ML-DFT-r2SCAN predicts that La9Hf3TiS17O3 in P222 has a mean κ_lat at 300 K with no phonon–isotope scattering (r2SCAN phonon BTE) of 1.32 W/m-K.
ML-r2SCAN+rVV10 with HSE06 band edges predicts that Al(111) on NaTaO3(010) (orthorhombic perovskite structure) has an electron injection barrier of 0.04 eV.
ML-r2SCAN+U and HSE06 predicts that CdZnV₃O₉ in #2 has a static dielectric constant of 12.8.
ML-DFT-r2SCAN gives CaSF in #64 (at 300 K) a k_L (no isotope scattering) of 3.7 W/m-K.
ML-DFT-r2SCAN predicts that a-Si₂₁.₇La₁₆.₃O₅₀.₂N₁₁.₈ (remark: a learned potential made the glass) has an E_form of -2.92 eV/atom.
ML-DFT-r2SCAN predicts that amorphous Si56Al34Ti10 oxynitride with 35% N (remark: a learned potential made the glass) has an E_form of -2.27 eV/atom.
ML-DFT-r2SCAN gives LiGeTaO₅(1 0 2) surface in #62 an OOH adsorption energy using the regularized-restored SCAN (r²SCAN) functional of 3.76 eV.
ML-r2SCAN with HSE06 band edges predicts that a vacant molybdenum site (Va_Mo) in MoRb₂O₂S₂ in #15 (remark: further charges may be stable) has a (-/0) acceptor level above the valence band of 2.82 eV.
ML-DFT-r2SCAN predicts that Cs3AcBi2Se4S2 in C2/m has a formation energy from the elements of -1.32 eV/atom.
ML-r2SCAN+rVV10 predicts that P63/mmc Hf(0001) on Fd-3m YRh2(111) (remark: this method failed a lab check) has a work of separation of 4.16 J/m2.
ML-r2SCAN+rVV10 with HSE06 band edges predicts that Fm-3m KBr(100) on F-43m CdTe(110) has a valence band offset E_v(film) − E_v(substrate) of -1.99 eV.
ML-DFT-r2SCAN gives Ge-doped Ni at 700 K a grain-boundary segregation free energy ΔG_seg of -0.37 eV.
ML-DFT-r2SCAN gives the (20-25) surface of Ca2Pb3O8 in R-3m (from the bulk band edges) a VBM depth below vacuum of 6.66 eV.
ML-DFT-r2SCAN predicts that Pd₄Sc₄Y₅(1 1 0) surface in #87 has a γ_surf of 1.18 J/m2.
ML-DFT-r2SCAN predicts that a-Sr₁₈.₁Ti₁₂.₂Zr₉.₁O₆₀.₆ (remark: a learned potential made the glass) has a static relative permittivity of 16.7.
ML-r2SCAN+U predicts that NiCuO₂(1 1 2) surface in #141 has a VBM depth below vacuum of 5.49 eV.
ML-DFT-HSE06 gives a-Si₂₅.₁La₁₀.₈Ta₂.₇O₃₇.₄N₂₃.₉ (remark: a learned potential made the glass) a predicted energy gap including band tails of 4.02 eV.
ML-r2SCAN with HSE06's shift predicts that amorphous Ag66Al21Zn13 oxide (remark: a learned potential made the glass; this method failed a lab check) has a predicted band gap energy by the Tauc method of 2.18 eV.
ML-r2SCAN+rVV10 predicts that Sr₃Tl₂I₈ in #12 has a G of 4.52 GPa.
ML-r2SCAN+rVV10 with HSE06 band edges predicts that silicon incorporated on the selenium sublattice (Si_Se) in SnLa₂Se₄ in #12 (remark: further charges may be stable) has a (-/0) acceptor level above the valence band of 0.58 eV.
ML-DFT-r2SCAN predicts that Ga₉InAl₂Sb₁₂ in #2 has a formation energy from the elements of -0.20 eV/atom.
ML-r2SCAN+rVV10 predicts that MoTi₂₃N₂₅Br₁₂F₁₁(0 0 1) surface in #25 has a VBM depth below vacuum of 6.46 eV.
ML-r2SCAN+rVV10 gives Ca4SnTe5 in I4/mmm (at 300 K) a k_L (no isotope scattering) of 3.9 W/m-K.
ML-r2SCAN+rVV10 gives CdCN₂(112̄0) on a Cu₂O(110) substrate (remark: this method failed a lab check) a work of separation of 1.27 J/m2.
ML-DFT-HSE06 gives GaHo₂S in #63 (remark: 4f levels left out) a predicted bandgap of 0.00 eV.
an ML model of a dielectric-dependent hybrid + SOC predicts that the Ba₀.₅Ca₀.₅Sn₀.₅Ti₀.₅O₃/K₀.₅Ag₀.₅Ta₀.₂₅Nb₀.₇₅O₃ interface, pseudomorphic on Ba₀.₅Pb₀.₅TiO₃(001) (remark: this method failed a lab check) has a valence band offset E_v(first layer) − E_v(second layer) of -0.68 eV.
ML-DFT-r2SCAN predicts that Au₅Ag₂InAl₄Na in #115 has a G of 25.2 GPa.
ML-DFT-HSE06 predicts that FrCsSi2Ag2S6 in P-1 has a predicted bandgap of 3.50 eV.
ML-DFT-r2SCAN gives SrPdF4 in I4/mcm a static dielectric constant of 5.69.
ML-r2SCAN on a learned potential's paths gives ruthenium vacancy (Va_Ru) diffusion in Ru₇Co in #187 (path: the easiest) a migration barrier E_m of 2.02 eV.
ML-DD-r2SCANH with spin-orbit coupling predicts that GaAg₂BO₄ in #7 has a predicted bandgap of 3.05 eV.
ML-DFT-r2SCAN predicts that AlCu₄Ni(213̄1) surface in #174 has a workfunction of 4.75 eV.